Machine-learning estimates, not calculations

Ag₂SiO₃ (010)/AlTaO₄ (010) stack | estimated r²SCAN+rVV10 | separation work: 1.36 J m-2
P213 CoSi(111) on P-3m1 TiS2(0001) | estimated r²SCAN+rVV10 (remark: this method failed a lab check: work of separation) | separation work: 2.22 J m-2
Fe₃Al₂Si₄ (021)/Mo (100) stack | estimated r²SCAN+rVV10 | separation work: 4.52 J m-2
Zr(0001) on SrVO3(110) (cubic perovskite structure) | estimated r²SCAN+rVV10 (remark: this method has passed no lab check, and failed one on pairs that react) | ideal work of separation (W_sep): 3.1 J m-2